Surrogate-model predictions

| Formula | Space group | System | Functional | Remark | Result |
|---|---|---|---|---|---|
| sapphire (aluminium oxide) | - | H–Cu defect pair (H_i–Cu_i) | estimated HSE06 hybrid DFT | - | E_bind for Cu_i^• + H_i^• ⇌ (Cu_i-H_i)^•• (energy cost of separating the pair) 0.04 eV |
| wurtzite gallium(III) nitride | - | F–As defect pair (F_i–As_N) | surrogate HSE06 hybrid DFT | - | E_bind for As_N^• + F_i^• ⇌ (As_N-F_i)^•• (energy cost of separating the pair) 1.42 eV |
| monoclinic gallia | - | Cr–Zr defect pair (Cr_i–Zr_Ga) | ML-estimated HSE06 hybrid DFT | shallow levels aren't counted | E(2+/1+) - E_VBM 3.28 eV |
| 4H-carborundum | P6_3mc | Ni–Ge defect pair (Ni_i–Ge_Si) | estimated HSE06 hybrid DFT | shallow levels aren't counted | E(2+/1+) - E_VBM 0.12 eV |
| m-hafnium dioxide | - | Na–La defect pair (Na_Hf–La_Hf) | estimated HSE06 hybrid DFT | - | E_bind for La_Hf^× + Na_Hf^• ⇌ (La_Hf-Na_Hf)^• (energy cost of separating the pair) 0.8 eV |
| monoclinic ZrO2 | P21/c | Mg on Zr's site next to interstitial O | ML-HSE06 hybrid DFT | shallow levels aren't counted | E_CBM - E(1+/0) 4.21 eV |